Learned estimates of DFT results:

Compound & Symmetry & Theory & Visible transmittance T$_{vis}$ at a film thickness of 10 nm [%] \\
\hline
HgAl$_2$GeSb$_4$ & I$\bar{4}$ & ML-r²SCAN+rVV10 & 30.2 \\
Zn$_2$Cu$_4$SnGe (zinc copper tin germanide) & P2$_1$/m & ML-r2SCAN meta-GGA & 19.7 \\
Cu4Zn3 & R-3 & ML-r2SCAN meta-GGA & 60.6 \\
Zr2AuPd & P4/mmm & ML-r2SCAN meta-GGA & 43.4 \\
NbPdRu$_2$ intermetallic & P4/mmm & ML-r2SCAN meta-GGA & 7.90 \\
Hf$_3$Ni$_2$PtMg$_3$ intermetallic & P$\bar{6}$2m & ML-r2SCAN meta-GGA & 20.5 \\
Ca2EuZnIn2Ag & Cmmm & ML-r2SCAN meta-GGA & 31.0 \\
TmNiB$_4$ (thulium nickel boride) & Pbam & ML-r2SCAN meta-GGA & 37.6 \\
Mg$_5$Zr$_3$Ti$_6$Pd$_5$Au & P$\bar{6}$m2 & ML-r2SCAN meta-GGA & 25.4 \\
La$_3$Cu$_2$Al$_7$ intermetallic & C222 & ML-r2SCAN meta-GGA & 18.0 \\
Ta5Al2Sn & P21212 & ML-r2SCAN meta-GGA & 20.7 \\
VCr$_3$Rh$_{12}$ intermetallic & P4/mmm & ML-r2SCAN meta-GGA & 10.4 \\
VRh22 & Fd-3m & ML-r2SCAN meta-GGA & 9.9 \\
Mn$_6$RhPd intermetallic & Cmmm & ML-r2SCAN meta-GGA & 18.3 \\
YScSiSe & P$\bar{3}$m1 & ML-r2SCAN meta-GGA & 38.4 \\
BaCa2Sc3Sn2Pb & P4/nmm & ML-r2SCAN meta-GGA & 29.3 \\
Ta4Ti5Nb5V2Mo4 & R3m & ML-r2SCAN meta-GGA & 19.3 \\
Zr$_3$Tl$_2$C$_2$ (zirconium thallium carbide) & P6$_3$/mmc & ML-r2SCAN meta-GGA & 25.7 \\
NiMoPt$_7$Pb$_3$ intermetallic & R$\bar{3}$m & ML-r2SCAN meta-GGA & 16.2 \\
Ti$_5$InMoAsN$_4$ & I222 & ML-r2SCAN meta-GGA & 22.2 \\
Mg$_{15}$Zr$_8$MnCu$_2$Au$_2$ & P4mm & ML-r2SCAN meta-GGA & 21.6 \\
Y6PtAu & C2/m & ML-r2SCAN meta-GGA & 29.4 \\
Ce$_3$Co$_{11}$B$_4$ (cerium cobalt boride) & P6/mmm & ML-r2SCAN meta-GGA & 17.6 \\
Sc$_3$Ce$_2$Mg$_3$ intermetallic & Immm & ML-r2SCAN meta-GGA & 26.8 \\